Estimates from a network trained on simulations for materials that may not exist

amorphous SiC$_{0.055}$N$_{0.044}$ (1.986 g/cc) / ML-r2SCAN+rVV10 (remark: a learned potential made the glass) / Young's modulus: 94 GPa
amorphous hafnium-carbon-hydrogen (13 at.% Hf, 82 at.% C and 5 at.% H, 2.909 g/cc) / ML-r2SCAN+rVV10 (remark: a learned potential made the glass) / Young's modulus: 466 GPa
amorphous In-Hf-O (cation ratio In:Hf = 68:32) / ML-r2SCAN+rVV10 (remark: a learned potential made the glass) / Young's modulus: 117 GPa
amorphous B62Ta38 oxide / ML-r2SCAN+rVV10 (remark: a learned potential made the glass) / Young's modulus: 60 GPa